# Surrogate-model predictions for materials that may not exist

crystal  method  density [g cm⁻³]
amorphous silicon tantalum oxynitride (Ta/(Si+Ta) = 0.17, N/(N+O) = 0.18)  an ML model of a learned potential  3.3